Machine-learning estimates, not calculations

Substitutional Br on the Te site directly beside Re on the Cd sublattice in zinc-blende CdTe was studied in ML-predicted HSE06, where its complex binding energy for total charge +2 equals -0.2 eV.
Within estimated HSE06, S substituting for N paired with interstitial H in beta-Si3N4 is found to have an energy gain upon S_N(-1) + H_i(-1) → S_N–H_i(-2) of 0.15 eV.
Within ML-HSE06, a Na interstitial beside Te substituting for O in polar orthorhombic HfO2 (space group Pca21) is found to have a binding energy (positive if they attract) (Fermi level at the conduction band's bottom) of 0.66 eV.
Within ML-estimated DFT-HSE06, a complex of fluorine on the oxygen site and vanadium in an interstitial position in wurtzite zinc oxide (space group P6$_{3}$mc) is found to have a binding energy of the complex (energy released on pairing) for F$_{O}^{•}$ + vanadium$_{i}^{•••}$ -> (F$_{O}$–vanadium$_{i}$)$^{••••}$ of -1.48 eV.
A nearest-neighbor pair of a Si vacancy and N on the O site in orthorhombic Si2N2O was studied in ML-HSE06, where its charge-conserving binding energy for N_O(-1) + v_Si(-1) → N_O–v_Si(-2) equals 1.31 eV.
The 1NN complex of an interstitial Be atom with Cl on the O sublattice in β-Ga2O3 was studied in ML-predicted HSE06, where its pair binding energy (Cl_O(+1) + Be_i(+2) → Cl_O–Be_i(+3)) equals -0.77 eV.
Within ML-estimated DFT-HSE06, a defect pair of the vanadium interstitial and the chromium interstitial in elemental silicon is found to have a binding energy (Crᵢ× + vanadiumᵢ× → (Crᵢ-vanadiumᵢ)×, positive = bound) of 1.11 eV.
Within ML-estimated HSE06, C replacing an As atom next to Zr on the Al site in zinc-blende AlAs is found to have a binding energy (positive if they attract) (C_As(-1) + Zr_Al(+1) → C_As–Zr_Al(0)) of 0.62 eV.
O on Sn's site next to Sc on Sn's site in rutile SnO2 (space group P42/mnm) was studied in ML-predicted HSE06, where its binding energy of the +2 complex equals 1.23 eV.
Within ML-HSE06, the nearest-neighbour configuration of the O monovacancy and As substituting for Al in sapphire (Al2O3) is found to have a binding energy associated with As_Al(0) + v_O(0) → As_Al–v_O(0) of 1.84 eV.
A vacancy left by a missing O atom next to As at a site normally held by Sc in bixbyite Sc2O3 was studied in estimated HSE06, where its binding energy associated with As_Sc(0) + v_O(+2) → As_Sc–v_O(+2) equals 1.09 eV.
The nearest-neighbour configuration of the Mn_Al substitutional defect and substitutional Mo on the Al site in wurtzite AlN (space group P63mc) was studied in ML-predicted HSE06, where its binding energy of the complex formed via Mn_Al(-1) + Mo_Al(-1) → Mn_Al–Mo_Al(-2) equals -0.04 eV.